PaAs2(001) [P4/nmm] deposited on LaSb(100) [Fm-3m] by ML-r2SCAN+rVV10 => contact potential 0.8 eV
MgPd(111) [Pm-3m] deposited on Ag(111) [Fm-3m] by ML-r2SCAN+rVV10 => contact potential -0.1 eV
Fm-3m YSb(100) on Fm-3m Pd(100) by ML-r2SCAN+rVV10 => contact potential -1.1 eV
P4/mmm TiAlN2(001) [rock salt (100)] on Pm-3m NdZn(110) by ML-r2SCAN+rVV10 => contact potential -1.8 eV
C2/m Nb6C5(021) on I4/mcm Mo5Ge3(110) by ML-r2SCAN+rVV10 => contact potential -0.8 eV
Ti2AlN(0001) [P63/mmc] deposited on Pd3Sn(110) [Pm-3m] by ML-r2SCAN+rVV10 => contact potential 0.5 eV
NbAs2(10-1) [C2/m] deposited on Pd(110) [Fm-3m] by ML-r2SCAN+rVV10 => contact potential 0.3 eV
Ti5Si4(001) [P41212] deposited on NbN(10-10) [P-6m2] by ML-r2SCAN+rVV10 => contact potential -1.8 eV
HfW2(111) [Fd-3m] deposited on Zn(0001) [P63/mmc] by ML-r2SCAN+rVV10 => contact potential 0.7 eV
TiSi2(111) [Fddd] deposited on Nb5Si3(100) [I4/mcm], coincidence cell 4 by ML-r2SCAN+rVV10 => contact potential 0.7 eV
Fm-3m Al(100) on Pm-3m CoAl(110), fit 2 by ML-r2SCAN+rVV10 => contact potential -0.6 eV
WC(10-11) [P-6m2] deposited on YZn(110) [Pm-3m], coincidence cell 3 by ML-r2SCAN+rVV10 => contact potential 0.5 eV
Pt2Si(101) [I4/mmm] deposited on TiC(100) [Fm-3m] by ML-r2SCAN+rVV10 => contact potential 0.4 eV
Im-3m Na(100) on Fm-3m PmPo(100) by ML-r2SCAN+rVV10 => contact potential -0.6 eV
TiB(001) [Pnma] deposited on LiZn(111) [Fd-3m], coincidence cell 3 by ML-r2SCAN+rVV10 => contact potential 0.8 eV
NdB6(111) [Pm-3m] deposited on Au(111) [Fm-3m] by ML-r2SCAN+rVV10 => contact potential -1.2 eV
TbHg(110) [Pm-3m] deposited on Ti3AlN(100) [Pm-3m] by ML-r2SCAN+rVV10 => contact potential -0.4 eV
PdCu3(100) [Pm-3m] deposited on Au(100) [Fm-3m] by ML-r2SCAN+rVV10 => contact potential -0.4 eV
LaPd3(100) [Pm-3m] deposited on VP(10-10) [P63/mmc] by ML-r2SCAN+rVV10 => contact potential -0.1 eV
Cmcm YSi(001) on Fm-3m Al(110) by ML-r2SCAN+rVV10 => contact potential -1.0 eV
V3Si(110) [Pm-3n] deposited on YSi2(001) [I41/amd] by ML-r2SCAN+rVV10 => contact potential -0.7 eV
NdCd(110) [Pm-3m] deposited on Zr2Ni(211) [I4/mcm] by ML-r2SCAN+rVV10 => contact potential -0.5 eV
Hf(0001) [P63/mmc] deposited on TbHg(111) [Pm-3m] by ML-r2SCAN+rVV10 => contact potential 1.0 eV
Pm-3m NbIr3(110) on P4/mmm TiAl(001) by ML-r2SCAN+rVV10 => contact potential 0.0 eV
Hf3Si2(100) [P4/mbm] deposited on CoSi(100) [P213] by ML-r2SCAN+rVV10 => contact potential -1.2 eV
Pd3Te2(021) [Cmcm] deposited on TaIrTe4(001) [Pmn21] by ML-r2SCAN+rVV10 => contact potential 0.3 eV
Pm-3m ZrIr3(100) on Fm-3m TiC(100) by ML-r2SCAN+rVV10 => contact potential 0.5 eV
La(0001) [P63/mmc] deposited on Gd2BiO2(001) [I4/mmm] by ML-r2SCAN+rVV10 => contact potential -1.5 eV
TiAlN2(001) [P4/mmm] [rock salt (100)] deposited on Ti3AlC2(0001) [P63/mmc] by ML-r2SCAN+rVV10 => contact potential -3.1 eV
Ca(100) [Fm-3m] deposited on TiSi(001) [Pnma] by ML-r2SCAN+rVV10 => contact potential -1.2 eV
HfB12(110) [Fm-3m] deposited on NbSi2(10-10) [P6222] by ML-r2SCAN+rVV10 => contact potential 1.2 eV
P63/mmc TaS2(0001) on I4/mcm Co2B(101), fit 2 by ML-r2SCAN+rVV10 => contact potential 1.5 eV